A fitted model's guesses for real and hypothetical materials (not calculations)

Calculations on a neutral O vacancy in Pb2Mn2CrO9 (space group P-1) (O-rich) with ML-r2SCAN+U yield a formation energy E_f of 1.9 eV.
Calculations on a neutral N vacancy (Vac_N) in Ca₆HfVN₂ (space group Pmn2₁, #31) (N-rich) with ML-DFT-r2SCAN yield a formation energy E_f of 3.5 eV.
With ML-r2SCAN+rVV10, we obtain for a neutral Ga vacancy in CaGaBe2 (space group P-3m1) (Ga-rich) a formation energy E_f of 2.4 eV.
Calculations on a neutral S vacancy in Bi2ZnS4 (space group C2/m) (S-rich) with ML-DFT-r2SCAN yield a formation energy E_f of 1.7 eV.
Calculations on a neutral O vacancy (VO) in LiLu₂TeO₆ (space group P2₁/c, #14) (O-rich) with ML-DFT-PBEsol yield a formation energy E_f of 2.6 eV.
Calculations on a neutral Hg vacancy (VHg) in DyTa₄Hg₅ (space group Cmmm, #65) (Hg-rich) with ML-DFT-r2SCAN yield a formation energy E_f of 1.1 eV.
Calculations on a neutral Au vacancy (VAu) in RbKAuBi (space group Pnma, #62) (Au-rich) with ML-DFT-r2SCAN yield a formation energy E_f of 1.2 eV.
With ML-DFT-r2SCAN, we obtain for a neutral Ge vacancy (VGe) in In₅Ge₃ (space group P1̄, #2) (Ge-rich) a formation energy E_f of 0.4 eV.
Calculations on a neutral Ho vacancy in HoFeGe2 (space group P21/m) (Ho-rich) with ML-DFT-r2SCAN yield a formation energy E_f of 3.4 eV.
With ML-r2SCAN+U, we obtain for a neutral Zn vacancy (VZn) in ZnPtCrO₃ (space group P3m1, #156) (Zn-rich) a formation energy E_f of 2.6 eV.
With ML-DFT-r2SCAN, we obtain for a neutral Ba vacancy (VBa) in Ba₂Al₆Te₆As₆O₁₅ (space group P2₁/c, #14) (Ba-rich) a formation energy E_f of 7.8 eV.
With ML-DFT-r2SCAN, we obtain for a neutral Mn vacancy (VMn) in MnSi (space group Pm3̄m, #221) (Mn-rich) a formation energy E_f of 0.4 eV.
Calculations on a neutral K vacancy (VK) in KCaScBr₆ (space group P3̄1c, #163) (K-rich) with ML-r2SCAN+rVV10 yield a formation energy E_f of 5.6 eV.
Calculations on a neutral Se vacancy (VSe) in Na₂Pt₃SnSe₆ (space group Cc, #9) (Se-rich) with ML-r2SCAN+rVV10 yield a formation energy E_f of 2.2 eV.
Calculations on a neutral Ru vacancy (VRu) in Ru₂NiPt₃ (space group Pmmm, #47) (Ru-rich) with ML-DFT-r2SCAN yield a formation energy E_f of 1.2 eV.
With ML-DFT-r2SCAN, we obtain for a neutral O vacancy (VO) in Sr₂Li₈YCr₆Ga₃O₂₁ (space group P1̄, #2) (O-rich) a formation energy E_f of 5.1 eV.